* Ba2 Hf1 K1 N1 O7 in P4/mmm, tetragonal: ML-r2SCAN ΔEf -2.34 eV per atom
* Au5 Ca1 in Cmcm, orthorhombic: ML-r2SCAN bulk modulus B 106 GPa
* Ag2 Cu2 O6 Te1 in C2/m, monoclinic: ML-r2SCAN low-frequency dielectric constant 8.9
* Mo (110) in contact with C40-type VSi₂ (112̄1): ML-r²SCAN+rVV10 (remark: this method failed a lab check) interface separation energy 4.57 J/m2
* ordered LiBr₀.₈Cl₀.₂ in P3m1, trigonal, Se substitutional on Br, under the most favorable growth conditions for the defect: ML-r²SCAN with HSE06 band edges (remark: further charges may be stable) defect formation energy at mid-gap 0.95 eV
* Ag6 Sc1 Y1 in C2/m, monoclinic: ML-r2SCAN Drude plasma energy ħΩ_p 4.36 eV
* a-Ge–As–Se (16 at.% Ge, 26 at.% As and 58 at.% Se): ML-HSE06 (remark: a learned potential made the glass) estimated band gap (tail states excluded) 2.23 eV
* Ag1 Bi1 Nd1 in Pnma, orthorhombic, (001) slab: ML-r²SCAN+rVV10 work function 3.71 eV
* Ag1 Ga4 P3 Se2 in P2, monoclinic, temperature: 300: ML-r²SCAN+rVV10 isotope-pure κph at T = 300 K, averaged over directions (BTE, r2SCAN) 2.98 W/mK
* Rh (001) in contact with X1 oxyorthosilicate-type La₂SiO₅ (100): ML-r²SCAN+rVV10 with HSE06 band edges electron barrier height 3.08 eV
* TiNb2Co9 in R3m, (01-18) surface: ML-r2SCAN r²SCAN adsorption energy of F -1.93 eV
* Cu1 Mo1 Ti4 in P4/mmm, tetragonal: ML-r2SCAN Drude plasma energy ħΩ_p 3.86 eV
* film of In₃Re on a-ZrO₂: ML-r2SCAN (remark: a learned potential made the glass) unrelaxed W_sep 0.51 J/m2
* C₉H₈AgN₅O₃S₂ in P2₁, monoclinic: ML-r²SCAN+rVV10 effective mass of electrons 6.4 m0
* rhodium (Rh) in P6₃/mmc, hexagonal, isolated Sn solute atom: ML-r2SCAN impurity solution energy relative to its pure element -0.65 eV
* O15 Sr5 Ta4 in P3̄m1, trigonal: ML-r²SCANh (remark: without LO-TO splitting) top zone-centre optical mode 902 1/cm
* zinc cobaltite (ZnCo₂O₄) in Fd3̄m, cubic, O-site vacancy: ML-r²SCAN with HSE06 band edges (remark: further charges may be stable) acceptor level (0/−) above Ev 2.98 eV
* RhIn/ZnS (110) contact: ML-r2SCAN areal energy density of the interface 1.05 J/m2
* ordered Zn₀.₂₅Cd₀.₇₅Te in P4̄3m, cubic, Cdᵢ migration, ion charge: 2, path: the easiest: ML-r²SCAN+rVV10 on a learned potential's paths diffusion barrier 0.52 eV
* film of Sr₃Hf on a-Al₂O₃, with 4.5 O/nm² at the interface: ML-r2SCAN (remark: a learned potential made the glass) unrelaxed W_sep 2.59 J/m2
* CaCd₂P₂ (101̄1)/InNbO₄ (010) heterojunction: ML-r²SCAN+rVV10 with HSE06 band edges hole barrier from CaCd₂P₂ into InNbO₄ 3.19 eV
* H4 N2 O2 Si4 in P1̄, triclinic: ML-HSE06 estimated band gap 4.54 eV
* amorphous Ti70Nb15Sc10Ni5 oxide: ML-r2SCAN (remark: a learned potential made the glass) static dielectric constant ε0 28.9
* Ga1 Pt2 Sc1 Sr1 in P4mm, tetragonal: ML-r2SCAN Drude plasma energy ħΩ_p 3.90 eV